Estimates, from a fitted model

For each compound: ML-estimated enthalpy of formation ΔH_f [eV/atom]; ML-estimated volume per atom V₀ [Å³]; ML-estimated Debye temperature θ_D [K]
CsGaBr4: -1.50, 37.4, 120
CrGa4H6PbO13: -1.61, 10.50, 380
Mg3SnS5: -1.29, 20.6, 350
Dy4IrO8: -3.18, 12.94, 370
barium hexafluoridoplatinate(IV) (BaPtF6): -2.61, 14.43, 230
Lu1.2Sb0.8Te4O11: -1.70, 15.15, 270
ScSnRh2: -0.96, 16.13, 340
Tb2SB: -1.40, 19.74, 330
NaCdCl3: -1.65, 24.2, 200
CsFCl2: -1.54, 29.5, 130
Ge0.8Si0.2Te: -0.20, 27.3, 200
Rb11Se3 [P21/c]: -0.72, 63.9, 93
ReF4: -2.12, 13.35, 250
Ba2MoS5: -1.53, 26.0, 230
TbOF: -4.21, 13.45, 410
Na5Nb6CoSn3O22: -2.42, 12.95, 400
BaP3: -0.79, 24.8, 270
lutetium sesquiselenide (Lu2Se3) [R-3c, #167]: -2.02, 26.8, 220
Co2Pt3: -0.10, 13.62, 310
Ge7Ti5La5: -0.81, 22.1, 310
MgTa2F12: -3.43, 13.74, 270
Rh2VGa: -0.54, 13.64, 380
CoO4: -0.48, 13.66, 280
LiZnF3: -2.86, 10.26, 460